Output of a DFT surrogate (not first-principles results)

Q: What does ML-DFT-r2SCAN give for K₂O₄Pu (I4/mmm)?
A: The electron effective mass is 3.4 m_e.

Task: estimate the ML-r²SCAN+rVV10 result for Cs₂FrI₉Li₃Tl₃ (Cmcm).
Answer: electron effective mass 0.63 m_e

Q: What does ML-DFT-r2SCAN give for Cr₃Na₂NbSe₈ (P321)?
A: The electron effective mass is 1.13 m_e.

Task: estimate the ML-DFT-r2SCAN result for B₂CsGa₂H₁₆Lu (P2₁).
Answer: electron effective mass 1.40 m_e

Q: What does ML-r²SCAN+rVV10 give for IrRuSe₆Ta (Pcca)?
A: The electron effective mass is 0.99 m_e.

Task: estimate the ML-DFT-r2SCAN result for Sr2SnSe4 (Pnma).
Answer: electron effective mass 0.63 m_e

Task: estimate the ML-DFT-r2SCAN result for AlCr₃Mg₂S₈ (R-3m).
Answer: electron effective mass 1.09 m_e

Task: estimate the ML-DFT-r2SCAN result for LiCaGdO3 (Cmcm).
Answer: electron effective mass 0.87 m_e

Q: What does ML-r²SCAN+rVV10 give for BiCe₂S₆Tl₃ (C2/m)?
A: The electron effective mass is 0.79 m_e.

Task: estimate the ML-r²SCAN+rVV10 result for K2Bi8Se13 (C2/m).
Answer: electron effective mass 0.235 m_e

Q: What does ML-r²SCAN+U give for F₆MnTc (P2/m)?
A: The electron effective mass is 15.9 m_e.

Task: estimate the ML-DFT-r2SCAN result for AuO₆SrTe (C2).
Answer: electron effective mass 8.6 m_e

Task: estimate the ML-r²SCAN+rVV10 result for C₁₆H₁₈FN (C2).
Answer: electron effective mass 5.5 m_e

Q: What does ML-r²SCAN+rVV10 give for AsMg₆N₂P (R32)?
A: The electron effective mass is 0.31 m_e.

Task: estimate the ML-DFT-r2SCAN result for Na4GeIrO6 (C2).
Answer: electron effective mass 9.7 m_e

Q: What does ML-r²SCAN+rVV10 give for CaCl₆Pu (P-31m)?
A: The electron effective mass is 22.2 m_e.